Machine-learning estimates for known or invented materials (not simulated directly)

With ML-r2SCAN meta-GGA, we obtain for amorphous S59Sr35P6 oxide (remark: a learned potential made the glass) a static dielectric constant of 7.34.
With ML-r2SCAN meta-GGA, we obtain for glassy BiNH (atomic ratio Bi:N:H = 18:40:42, mass density 2.112 g cm⁻³) (remark: a learned potential made the glass) a static dielectric constant of 15.4.
Calculations on glassy Sn–Ga–Ge–O (24.8 at.% Sn, 6.9 at.% Ga, 2.8 at.% Ge and 65.5 at.% O) with ML-r2SCAN meta-GGA (remark: a learned potential made the glass) yield a static dielectric constant of 13.8.
With ML-r2SCAN meta-GGA, we obtain for amorphous Si43Al33Ca24 oxide (remark: a learned potential made the glass) a static dielectric constant of 7.21.
Calculations on glassy Hf–Mg–O (26.5 at.% Hf, 10.3 at.% Mg and 63.2 at.% O) with ML-r2SCAN meta-GGA (remark: a learned potential made the glass) yield a static dielectric constant of 17.5.
Calculations on glassy GePSe (atomic ratio Ge:P:Se = 13:14:73) with ML-r2SCAN meta-GGA (remark: a learned potential made the glass) yield a static dielectric constant of 8.9.
With ML-r2SCAN meta-GGA, we obtain for amorphous Al47In29Sn24 oxide (remark: a learned potential made the glass) a static dielectric constant of 12.3.
Calculations on glassy Ta–Y–O (18.6 at.% Ta, 14 at.% Y and 67.4 at.% O) with ML-r2SCAN meta-GGA (remark: a learned potential made the glass) yield a static dielectric constant of 19.2.
With ML-r2SCAN meta-GGA, we obtain for glassy MgGeSb (atomic ratio Mg:Ge:Sb = 37:17:46) (remark: a learned potential made the glass) a static dielectric constant of 21.7.
With ML-r2SCAN meta-GGA, we obtain for glassy P–Ga–Zn–O (24.3 at.% P, 4 at.% Ga, 2.5 at.% Zn and 69.2 at.% O) (remark: a learned potential made the glass) a static dielectric constant of 5.30.
Calculations on glassy BaTe (atomic ratio Ba:Te = 29:71) with ML-r2SCAN meta-GGA (remark: a learned potential made the glass) yield a static dielectric constant of 23.2.
Calculations on amorphous In31Ga27Sn21Ge21 oxide with ML-r2SCAN meta-GGA (remark: a learned potential made the glass) yield a static dielectric constant of 13.0.
Calculations on glassy Si–Ca–O–N (27.3 at.% Si, 16.1 at.% Ca, 28.3 at.% O and 28.3 at.% N) with ML-r2SCAN meta-GGA (remark: a learned potential made the glass) yield a static dielectric constant of 10.2.
Calculations on amorphous Nb38Ti24S24Te14 oxide with ML-r2SCAN meta-GGA (remark: a learned potential made the glass) yield a static dielectric constant of 19.4.
With ML-r2SCAN meta-GGA, we obtain for glassy B–Al–Mg–Si–O (21.5 at.% B, 10.2 at.% Al, 6.1 at.% Mg, 2.8 at.% Si and 59.3 at.% O) (remark: a learned potential made the glass) a static dielectric constant of 5.45.
With ML-r2SCAN meta-GGA, we obtain for amorphous Ba84Ni16 oxide (remark: a learned potential made the glass) a static dielectric constant of 17.3.
Calculations on glassy PTeSe (atomic ratio P:Te:Se = 21:39:40) with ML-r2SCAN meta-GGA (remark: a learned potential made the glass) yield a static dielectric constant of 20.0.
With ML-r2SCAN meta-GGA, we obtain for glassy GaGeS (atomic ratio Ga:Ge:S = 13:32:55) (remark: a learned potential made the glass) a static dielectric constant of 14.9.
Calculations on glassy Al–Si–O–N (24.9 at.% Al, 14 at.% Si, 52.5 at.% O and 8.6 at.% N) with ML-r2SCAN meta-GGA (remark: a learned potential made the glass) yield a static dielectric constant of 7.42.
With ML-r2SCAN meta-GGA, we obtain for amorphous Cu57Si43 oxide (remark: a learned potential made the glass) a static dielectric constant of 7.48.
With ML-r2SCAN meta-GGA, we obtain for glassy Al–B–O (26.4 at.% Al, 13.6 at.% B and 60 at.% O) (remark: a learned potential made the glass) a static dielectric constant of 6.79.
Calculations on amorphous Si67Co33 oxynitride with 32% N with ML-r2SCAN meta-GGA (remark: a learned potential made the glass) yield a static dielectric constant of 7.36.
With ML-r2SCAN meta-GGA, we obtain for amorphous Si30Ge62Se8 (remark: a learned potential made the glass) a static dielectric constant of 18.6.
With ML-r2SCAN meta-GGA, we obtain for amorphous Zn50Sn18Sb19Al13 oxide (remark: a learned potential made the glass) a static dielectric constant of 13.5.
Calculations on amorphous Zn64Zr36 oxide with ML-r2SCAN meta-GGA (remark: a learned potential made the glass) yield a static dielectric constant of 17.9.
With ML-r2SCAN meta-GGA, we obtain for amorphous La65Zr22Si13 oxide (remark: a learned potential made the glass) a static dielectric constant of 22.8.
Calculations on amorphous Al44Si31Fe25 oxynitride with 5% N with ML-r2SCAN meta-GGA (remark: a learned potential made the glass) yield a static dielectric constant of 7.8.
Calculations on glassy Mg–La–Nb–O (27.2 at.% Mg, 8.1 at.% La, 7.2 at.% Nb and 57.4 at.% O) with ML-r2SCAN meta-GGA (remark: a learned potential made the glass) yield a static dielectric constant of 17.0.
With ML-r2SCAN meta-GGA, we obtain for glassy Hf–Al–W–O (11.5 at.% Hf, 10.9 at.% Al, 9.6 at.% W and 68.1 at.% O) (remark: a learned potential made the glass) a static dielectric constant of 11.8.
Calculations on glassy La–Ta–O (37.3 at.% La, 2 at.% Ta and 60.8 at.% O) with ML-r2SCAN meta-GGA (remark: a learned potential made the glass) yield a static dielectric constant of 26.8.
Calculations on glassy Si–Mg–Y–O (25.6 at.% Si, 8.4 at.% Mg, 2.6 at.% Y and 63.4 at.% O) with ML-r2SCAN meta-GGA (remark: a learned potential made the glass) yield a static dielectric constant of 5.98.
With ML-r2SCAN meta-GGA, we obtain for amorphous Ta47In28Ge15Nb10 oxide (remark: a learned potential made the glass) a static dielectric constant of 16.0.